Formula, Symmetry, Case, Theory, Work function [eV]
Zr4HfN4, I4/m, (101) surface, ML-r2SCAN, 2.92
TbTcAl, Imma, (101) surface, ML-r2SCAN, 2.90
Ca12Zr6Al3Sn11Pt, "Cmcm, No. 63", (100) surface plane, ML-r2SCAN, 3.49
Sc5Al2Te2, "Cmce, No. 64", (001) surface plane, ML-r2SCAN, 3.29
ScRh3B2, P6/mmm, (11-22) surface, ML-r2SCAN, 4.38
KNb12C8Se8, "P3m1, No. 156", (12-31) surface plane, ML-r2SCAN, 4.24
VRh3In2, "P4/mmm, No. 123", (112) surface plane, ML-r2SCAN, 4.50
Hf4Zr2Sc2TiC, Cmc21, (130) surface, ML-r2SCAN, 3.48